Crystal  Symmetry  Case  Theory  Result
Ta1 Te5  No. 65  -  ML-r2SCAN+rVV10  quasi-static Q_LSPR (−ε1/ε2) at 633 nm 0.06
Ga3 O6 Rh1  No. 148  evaluated at temperature T = 300 K  ML-r2SCAN meta-GGA  isochoric heat capacity per unit volume 3.07 MJ/(m³ K)
Ba2 In1 Pd1  No. 160  -  ML-r2SCAN+rVV10  lowest plasmon excitation energy 6.8 eV
C1 N2 O3 Si2  No. 62  -  ML-r2SCAN+rVV10 shifted to the HSE06 gap  RI (long-wavelength limit) 1.62
Mo5 O2 S8  No. 63  -  ML-r2SCAN meta-GGA  net magnetic moment μ 0.000 Bohr magnetons per atom
Ag1 Au1 N1 Sr1  No. 216  -  ML-r2SCAN meta-GGA  reflectance (λ = 550 nm) 35.0 %
Rb2AgLaF6  Fm-3m  -  ML-r2SCAN + SOC  spin-splitting parameter α of the valence band 0.0000 eV Å
ZnS1−xTex (x = 0.1875)/HgxCd1−xS (x = 0.3125) heterojunction grown on Zn0.75Cd0.25Se(001)  -  -  ML-HSE06 + SOC  estimated energy gap of Hg0.3125Cd0.6875S 1.46 eV
ZrRu2IrB  P1  -  ML-r2SCAN meta-GGA  imaginary part of the interband dielectric function at 1.25 eV 19.9
Cd1 Ni1 O3 Zn1  No. 11  -  ML-r2SCAN meta-GGA  largest local moment 1.54 Bohr magnetons
InxAl1−xSb (x = 0.125)/In0.375Al0.625As0.5Sb0.5 heterojunction grown on Ge(110)  -  -  ML-HSE06 + SOC  estimated energy gap of In0.375Al0.625As0.5Sb0.5 0.81 eV
Hf6 Mg1 Zr5  No. 71  -  ML-r2SCAN meta-GGA  density 9.5 g cm⁻³
K1 O8 Pr1 W2  No. 15  -  ML-r2SCAN meta-GGA  αe 5.5
Hf2VAu  P4/mmm  -  ML-r2SCAN meta-GGA  stiffness matrix element C66 58.9 GPa
In1 Ni4 Sn3 Sr2  No. 115  -  ML-r2SCAN meta-GGA  solar absorptance at zero transmittance 37.9 %
Ti3Al3SiBr2  Pnma  -  ML-r2SCAN meta-GGA  largest principal plasma frequency 2.76 eV